Estimates, from a fitted model

Columns: ML-estimated ε_0; ML-estimated thermal conductivity [W/mK]
CsPdF3 = 6.9 2.7
Ca2CuZr2O7 = 21.0 2.7
Ba2TbNbCe0.0162Pr0.0018O6.036 [I4/m] = 40.1 2.4
DyReO3 = 16.9 3.5
Ca4BaO5 = 15.9 4.7
BaAgF3 = 13.4 1.2
MgH2SeO5 = 6.3 2.7
F (fluorine) = 2.82 2.3
Cs3VO4 (cesium orthovanadate) = 8.4 0.9
MoS2O9 = 7.4 2.9
Se2BiSbS = 113 0.67
TiPrSbO6 = 21.7 3.7
PbBrCl (lead chlorobromide) = 35.6 0.51
AgCN0.4As0.6 = 7.1 1.9
TaLu3O7 = 20.7 1.4
Ca2PbWO6 = 42.0 1.5
InTiClO3 = 13.0 2.7
Sr4BaSb4O15 = 15.6 1.8
Sm3Si2Bi3O13 = 29.3 1.4
MnMg2Te3 = 11.1 2.0
GaCs3Br6 = 6.2 0.38
Rb0.2K0.8CrHSO7 = 5.9 1.6
Sr1.9Ca0.1TiO4 = 46.7 2.4
Pb2Ta2Se4O15 = 38.3 1.3
Bi0.4Er0.6VO4 = 21.7 2.3
AlKSiS4 = 7.1 1.6
GaCrO3 = 15.6 6.8
Ag3V2ScO8 = 12.2 1.1
LuMn2O4 = 14.2 3.4
Ca3Cs2F9Tl = 10.1 1.1
Sr5Sb3F = 18.1 1.0
Ce0.6Nd0.4O1.85 = 23.5 5.7